## MgMn7F16 in I4/mmm, (001) surface, from the bulk band edges
ML-r2SCAN+rVV10 results
valence band maximum below the vacuum level: 5.82 eV

## hexagonal Ru (10-11)/tetragonal Ga2AsP (100) [zincblende (110)] stack
ML-r2SCAN+rVV10 with HSE06 band edges results
remark: this method failed a lab check
n-type SBH: 0.78 eV

## monoclinic SrNb2O6 (011)/orthorhombic Sr2Si (010) junction, fit 3
ML-r2SCAN+rVV10 with HSE06 band edges results
valence band step from Sr2Si to SrNb2O6: -4.13 eV

## NaY3Te4 in I4/mmm, (001) surface
ML-PBEsol results
surface formation energy: 0.40 J/m2

## AgNbO3/AgTaO3 on KNbO3(001)
an ML model of a dielectric-dependent hybrid+SOC results
remark: this method failed a lab check
conduction band step from AgNbO3 to AgTaO3: 0.76 eV

## CaSn2Cd4 in I4/mmm, neutral Cd vacancy, Cd-rich
ML-r²SCAN results
formation energy E_f: 0.16 eV

## crystalline La3PtN4 on amorphous ZrO2
ML-r²SCAN results
remark: a learned potential made the glass
unrelaxed work of separation: 2.56 J/m2

## Ba2(CN2)Br2 in C2/m, interstitial Ba
ML-HSE06 results
remark: further charges may be stable
(0/+1) thermodynamic transition level above the valence band edge: 4.01 eV